1. Nb3Te4(10-10)/Ca3SiO(110) interface: ML-r2SCAN+rVV10 (remark: this method failed a lab check) work of separation 1.30 J/m²
2. BaIrTeO6 (P312, No. 149): ML-r2SCAN and HSE06 static relative permittivity 9.8
3. ScTcO4 (I41md, No. 109), (310) surface plane: ML-DFT (r2SCAN) adsorption energy of CO calculated with the r²SCAN functional -0.94 eV
4. CsYBeTe3 (Cmcm): ML-DFT (r2SCAN) ε_∞ (r2SCAN) 5.78
5. La2O2(SeO4) (C2/c): ML-DFT (r2SCAN) shear modulus 43.1 GPa
6. VTe2–1L-HfSe2 interface: ML-r2SCAN+rVV10 with HSE06 band edges (remark: this method failed a lab check) n-type barrier height 0.27 eV
7. Ba2CoMoO6 (P21/c, No. 14): ML-r2SCAN+U conduction-band effective mass 2.50 m0
8. C18H24ScN14O6 (R-3, No. 148): ML-hybrid DFT (HSE06) predicted band gap 3.22 eV
9. Ge20Al3B6 (Fm-3m, No. 225), Al–Ge antisite pair, charge: 0: ML-DFT (r2SCAN) close anti-site pair energy 0.26 eV
10. Th3SeS2 (P-3m1, No. 164), (0001) surface plane: ML-DFT (r2SCAN) r²SCAN adsorption energy of F -2.87 eV
11. Sc2Nb4Ta7 (R-3m, No. 166), (0001) surface plane: ML-DFT (r2SCAN) specific surface energy 2.05 J/m²
12. LaTiNi2B6 (P-3m1): ML-DFT (PBEsol) intrinsic resistivity at 300 K 27.4 micro-ohm cm
13. ThNBr (P4/nmm, No. 129): ML-DFT (r2SCAN) (remark: without LO-TO splitting) highest-frequency Γ mode without LO–TO splitting 595 cm⁻¹
14. Cs2ZnHfS4 (Fddd, No. 70), 300 K: ML-r2SCAN+rVV10 isotopically pure lattice thermal conductivity 0.73 W/(m·K)
15. SrTh2(CN2)2N2 (R-3m, No. 166): ML-DFT (r2SCAN) ΔH_f -1.21 eV/atom
16. junction between La0.5Bi0.5LuO3 and PbZr0.25Ti0.75O3 (substrate: PbZrO3(001)): an ML model of a dielectric-dependent hybrid with spin–orbit coupling (remark: this method failed a lab check) valence band offset of La0.5Bi0.5LuO3 with respect to PbZr0.25Ti0.75O3 -0.03 eV
17. BaCa4Tl4Sn2Pt2 (P4/nmm, No. 129): ML-DFT (r2SCAN) ΔH_f -0.68 eV/atom
18. TiSe2–1L-PtS2 interface: ML-r2SCAN+rVV10 unrelaxed work of separation W_sep 0.29 J/m²
19. Ti6ZnMg5 (Cmmm, No. 65): ML-DFT (r2SCAN) bare plasma frequency ω_pl 1.99 eV
20. Fm-3m LaSe(100) on P63mc BeO(11-20): ML-r2SCAN+rVV10 (remark: this method failed a lab check) work of separation 0.51 J/m²
21. La2O2S(01-11)/NbP(101) interface: ML-r2SCAN+rVV10 (remark: this method failed a lab check) work of separation 1.32 J/m²
22. La3Mg2Mo2W3N13 (Ama2, No. 40): ML-hybrid DFT (HSE06) optical permittivity ε_opt 8.3
23. La2Te (P-3m1, No. 164): ML-r2SCAN+rVV10 orientation-averaged linear expansion coefficient α(300 K) 10.7 ppm/°C
24. amorphous La50Zr22Hf19Ta9 oxide: ML-r2SCAN+rVV10 (remark: a learned potential made the glass) density ρ 6.85 g/cm3